ML-r2SCAN+rVV10 predicts that P-62m CaAgP(10-10) on R-3c LaAlO3(0001) has a shortest interatomic distance across the interface of 2.23 Å. ML-r2SCAN+rVV10 predicts that P21/m ZrS3(001) on P63/mmc Na3P(0001) has a shortest interatomic distance across the interface of 2.79 Å. ML-r2SCAN+rVV10 gives 4H silicon carbide (0001)A on an InGaSb₂(100) [zincblende (110)] substrate a shortest interatomic distance across the interface of 2.02 Å. ML-r2SCAN+rVV10 gives P63/mmc Ti(10-11) on Fm-3m NdS(100) a shortest interatomic distance across the interface of 2.43 Å. ML-r2SCAN+rVV10 predicts that nickel(100) on a scandium trialuminide (100) substrate has a shortest interatomic distance across the interface of 2.30 Å. ML-r2SCAN+rVV10 predicts that praseodymium bromide (10-10) on a beryllium oxide (10-10) substrate has a shortest interatomic distance across the interface of 2.74 Å. ML-r2SCAN+rVV10 predicts that cobalt disilicide (111) on a tin dioxide (001) [P4₁2₁2] substrate has a shortest interatomic distance across the interface of 1.64 Å. ML-r2SCAN+rVV10 gives YRh₂(111) on a cesium bromide (110) substrate a shortest interatomic distance across the interface of 2.68 Å. ML-r2SCAN+rVV10 gives cubic cadmium selenide (110) on a Te₂SO₇(110) substrate a shortest interatomic distance across the interface of 2.27 Å. ML-r2SCAN+rVV10 gives P6/mmm TaB2(0001) on I-42m Zr3GeO8(001) a shortest interatomic distance across the interface of 2.05 Å. ML-r2SCAN+rVV10 gives YMg(110) on a copper aluminum ditelluride (001) substrate a shortest interatomic distance across the interface of 2.70 Å. ML-r2SCAN+rVV10 gives hexagonal boron nitride (0001) on a TaVO₅(100) substrate a shortest interatomic distance across the interface of 2.71 Å. ML-r2SCAN+rVV10 gives Pmn21 AgCu2PS4(110) on C2/m In2Ge2O7(010) a shortest interatomic distance across the interface of 1.98 Å. ML-r2SCAN+rVV10 predicts that Cc Cu2SiS3(010) on Pa-3 NiAs2(110) has a shortest interatomic distance across the interface of 2.22 Å. ML-r2SCAN+rVV10 predicts that magnesium(0001) on an ytterbium disilicide (11-21) substrate has a shortest interatomic distance across the interface of 2.66 Å. ML-r2SCAN+rVV10 gives Ba₂ZrO₄(001) on a CaGe₂O₅(10-1) substrate, coincidence cell 2 a shortest interatomic distance across the interface of 1.85 Å. ML-r2SCAN+rVV10 gives t-ZrO₂(100) on a copper dialuminide (101) substrate a shortest interatomic distance across the interface of 1.76 Å. ML-r2SCAN+rVV10 predicts that ruthenium ditelluride (100) on a RbHoSe₂(11-20) substrate has a shortest interatomic distance across the interface of 2.90 Å. ML-r2SCAN+rVV10 gives Ba₂ZnN₂(001) on a calcium sulfide (100) substrate a shortest interatomic distance across the interface of 2.49 Å. ML-r2SCAN+rVV10 predicts that P63/mmc Ti2AlC(0001) on P63/mmc Mg(10-10) has a shortest interatomic distance across the interface of 2.80 Å. ML-r2SCAN+rVV10 predicts that platinum(111) on a copper indium diselenide (110) substrate has a shortest interatomic distance across the interface of 2.42 Å. ML-r2SCAN+rVV10 gives P4/nmm CaHBr(001) on Pm-3m TlCl(110) a shortest interatomic distance across the interface of 3.44 Å. ML-r2SCAN+rVV10 gives HoNiSb(110) on a zirconium nitride (100) substrate a shortest interatomic distance across the interface of 2.11 Å. ML-r2SCAN+rVV10 predicts that Fm-3m CaTe(100) on P63/mmc MoSe2(0001) has a shortest interatomic distance across the interface of 3.59 Å. ML-r2SCAN+rVV10 predicts that platinum tetrafluoride (110) on a barium zincate (10-10) substrate has a shortest interatomic distance across the interface of 1.98 Å. ML-r2SCAN+rVV10 predicts that P63mc CdSe(11-20) on P42/mnm TiO2(101), fit 2 has a shortest interatomic distance across the interface of 2.31 Å. ML-r2SCAN+rVV10 predicts that F-43m GaSb(100) on Fm-3m AgCl(110) has a shortest interatomic distance across the interface of 2.37 Å. ML-r2SCAN+rVV10 predicts that tetragonal germanium dioxide (110) on a zinc oxide (11-20) substrate has a shortest interatomic distance across the interface of 1.88 Å. ML-r2SCAN+rVV10 gives trimolybdenum silicide (110) on a magnesium silicon nitride (100) substrate a shortest interatomic distance across the interface of 2.01 Å. ML-r2SCAN+rVV10 predicts that cubic zinc sulfide (110) on a barium calcium tungstate (001) substrate has a shortest interatomic distance across the interface of 1.93 Å. ML-r2SCAN+rVV10 gives Ca₃GeO(110) on an yttrium oxyfluoride (01-12) substrate, coincidence cell 2 a shortest interatomic distance across the interface of 2.19 Å. ML-r2SCAN+rVV10 gives tantalum diboride (0001) on an aluminum arsenide (110) substrate a shortest interatomic distance across the interface of 2.55 Å.